# Estimates from a network trained on simulations for real and hypothetical materials

Within ML-r2SCAN, triclinic BiZn2VO6(010) (P-1) is found to have a surface energy of 0.59 J/m².

Within ML-r2SCAN, tetragonal ZrNb2(100) (P4/mmm) is found to have a surface energy of 2.00 J/m².

Within ML-r2SCAN+rVV10 with HSE06 band edges, a Ti3InN(100)/CuBS2(101) stack (remark: this method failed a lab check) is found to have an electron barrier of 1.33 eV.

tetragonal TaW4Si10 (I4/mmm) was studied in ML-r2SCAN, where its shear modulus equals 193 GPa.

AlGaN2(000-1) with a Ca5Ge3 overlayer was studied in ML-r2SCAN with HSE06 band edges (remark: this method failed a lab check), where its electron barrier equals 2.45 eV.

the Ir(111)/ScPO4(100) (zircon type) interface was studied in ML-r2SCAN+rVV10 with HSE06 band edges, where its electron barrier equals 2.65 eV.

tetragonal NbAg2PtO7(101) (I4/mmm) was studied in ML-r2SCAN, where its surface energy equals 0.91 J/m².

Within ML-r2SCAN, tetragonal NaLi5Cd3O6 (I41md) is found to have an electronic permittivity of 3.94.

Within ML-r2SCAN, a neutral Ag vacancy in Ag4ZnGe2S7 (Cc) (Ag-rich) is found to have a defect formation energy of 0.84 eV.

Ca9Mn2In3Rh3O20 (P-1) was studied in ML-r2SCAN (remark: without LO-TO splitting), where its top optical phonon equals 625 cm⁻¹.

orthorhombic CaLa2O4(302) (Pnma) was studied in ML-r2SCAN+rVV10, where its surface energy equals 0.95 J/m².

Within ML-r2SCAN, a dilute Y impurity in Al is found to have a heat of solution from its element of -0.67 eV.